# Properties predicted by machine learning

We ran ML-r²SCAN on Y₄PbTe₃ (space group R3̄m) and found that its predicted bandgap energy is 0.00 eV.
We ran ML-HSE06 + SOC on the AlAs/ZnSe₀.₃₇₅S₀.₆₂₅ interface, coherently strained to (001)-oriented Zn₀.₆₈₇₅Cd₀.₃₁₂₅S (remark: this method failed a lab check) and found that its conduction band step from AlAs to ZnS₀.₆₂₅Se₀.₃₇₅ is 0.13 eV.
We ran ML-r²SCAN on the (022̄1) facet of MgAg₃Au₂ (space group R32) and found that its DFT-r2SCAN adsorption energy of atomic hydrogen is -0.01 eV.
When Brᵢ in C₁₈H₁₄BrN₃O₂S (space group P1̄) is calculated with ML-HSE (remark: further charges may be stable), the charge-state transition level (0/-1) referenced to the VBM is 2.14 eV.
When the Ga₀.₉₃₇₅In₀.₀₆₂₅P/Al₀.₇₅Ga₀.₂₅P₀.₈₇₅Sb₀.₁₂₅ interface, coherently strained to (001)-oriented GaAs is calculated with ML-HSE06 + SOC (remark: this method failed a lab check), the valence band step from Al₀.₇₅Ga₀.₂₅P₀.₈₇₅Sb₀.₁₂₅ to In₀.₀₆₂₅Ga₀.₉₃₇₅P is 0.14 eV.
When the Zn–V exchange defect in V₅Zn₄ (space group I4/m) (charge: 0) is calculated with ML-r²SCAN, the ΔE for site exchange of a nearby atom pair is 0.81 eV.
When Ba₄La₂Mg₉Ag₂Ru₄ (space group C2/m) is calculated with ML-r²SCAN, the incompressibility is 35.3 GPa.
When Sc(O₂)(CrO₄) (space group P2₁/c) is calculated with ML-r²SCAN, the ΔE_f is -2.00 eV per atom.